Machine-learning estimates, not calculations

ML-predicted HSE06 predicts that interstitial Ni adjacent to F at an interstitial site in bixbyite In2O3 has an energy lowering upon pairing, F_i(-1) + Ni_i(+2) → F_i–Ni_i(+1) of 0.99 eV.
ML-HSE06 predicts that Sn on Si's site next to interstitial Cr in 4H-SiC (P63mc) has a neutral complex dissociation energy of 0.11 eV.
surrogate r2SCAN predicts that Se migration by the vacancy mechanism in La2O3 (P-3m1) (hexagonal, on O's site, paired with a vacancy of O, charge +2) has a migration enthalpy of 1.74 eV.
estimated r2SCAN gives Cl substituting As and migrating via a As vacancy in charge state -1 in GaAs (F-43m) (zinc-blende) an activation energy for migration of 2.72 eV.
ML-estimated HSE06 predicts that a complex of Ni replacing an Y atom and a S_O substitution in cubic Y2O3 (Ia-3) (remark: shallow levels aren't counted) has a location of ε(+3/+1) above the valence band edge of 1.44 eV.
ML-predicted HSE06 gives a nearest-neighbor pair of sulfur in place of one oxygen atom and lanthanum on the silicon site in zircon, ZrSiO4 a binding energy (positive if they attract) (La_Si(-1) + S_O(0) → La_Si–S_O(-1)) of 0.39 eV.
ML-predicted HSE06 gives a Li_Si substitution beside substitutional As on the Si sublattice in orthorhombic Si2N2O (remark: shallow levels aren't counted) a transition level above valence band (+1/0) of 0.67 eV.
ML-estimated HSE06 predicts that substitutional Nb on the Ge site paired with the Ta-on-Ge substitution at nearest-neighbour distance in tetragonal GeO2 (remark: shallow levels aren't counted) has a (+2/0) level measured from the valence band maximum of 3.63 eV.
surrogate HSE06 predicts that W on Zn's site next to interstitial F in crystalline InGaZnO4, with Ga and Zn ordered in rows has a complex binding energy, W_Zn(+1) + F_i(-1) → W_Zn–F_i(0) of 0.74 eV.
ML-HSE06 gives a Cr atom at an interstitial site beside C in place of one S atom in zinc-blende ZnS (remark: shallow levels aren't counted) a ε(+2/+1) referenced to the valence band edge of 0.23 eV.
ML-predicted HSE06 gives a Ti atom occupying a Si site beside an Ag_Si substitution in β-Si3N4 (P63/m) (remark: shallow levels aren't counted) a thermodynamic charge transition level (+1/0) from the valence band of 0.12 eV.
estimated HSE06 gives the Mn_i-Ni_i complex in Si-I (remark: shallow levels aren't counted) a +1/0 thermodynamic level below the CBM of 0.2 eV.
ML-HSE06 gives F substituting for O with a single Cu interstitial as its nearest neighbour in α-quartz SiO2 an association energy for F_O(+1) + Cu_i(+1) → F_O–Cu_i(+2) of -1.06 eV.
ML-predicted HSE06 predicts that a single W atom replacing Hf as a nearest neighbour of substitutional Y on the Hf site in HfO2 (Pca21) (remark: shallow levels aren't counted) has a -1/-2 level, VBM-referenced of 4.97 eV.
ML-predicted HSE06 predicts that the 1NN complex of Sr occupying one Cu site with an empty Cu lattice site in cuprite Cu2O has a binding energy evaluated at mid-gap of 1.45 eV.
ML-HSE06 gives interstitial Li beside C on the Sn site in rutile SnO2 (remark: shallow levels aren't counted) a transition level for +2/+1 relative to the VBM of 0.28 eV.
estimated HSE06 gives the nearest-neighbour configuration of the O interstitial and one Be atom in an interstitial position in diamond-cubic Ge (Fd-3m) (remark: shallow levels aren't counted) a +2/0 thermodynamic level below the CBM of 0.41 eV.
ML-predicted HSE06 gives the first-neighbour pair formed by P occupying one Zn site and an extra Cu atom between lattice sites in wurtzite ZnO a binding energy associated with P_Zn(+1) + Cu_i(+1) + e⁻ → P_Zn–Cu_i(+1) of 0.06 eV.
ML-HSE06 gives substitutional Sb on the Ga site in the first coordination shell of Mn at an interstitial site in hexagonal GaN a defect-pair binding energy for Sb_Ga(+2) + Mn_i(0) + e⁻ → Sb_Ga–Mn_i(+1) of 0.41 eV.
surrogate HSE06 predicts that the V_W-Ni_i complex in 2H-WSe2 has a binding energy (positive if they attract) (v_W(-1) + Ni_i(+1) → v_W–Ni_i(0)) of 1.31 eV.
ML-estimated HSE06 gives La in place of one Be atom paired with a vacancy on the Be site in alpha-BeO (remark: shallow levels aren't counted) a location of ε(-1/-3) above the valence band edge of 9.2 eV.
ML-HSE06 gives Re in place of one Hf atom paired with Zn substituting for Hf in HfZrO4 (Pc) (an ordered alloy) an association energy for Re_Hf(+3) + Zn_Hf(0) → Re_Hf–Zn_Hf(+3) of 0.5 eV.
ML-predicted HSE06 gives the first-neighbour pair formed by Br substituting for Te and the Na_i defect in zinc-blende CdTe a binding energy with pair and constituents neutral of -0.02 eV.
ML-estimated r2SCAN gives Te on the N site paired with a N vacancy in TiN (Fm-3m) (rock-salt) a migration energy of 3.96 eV.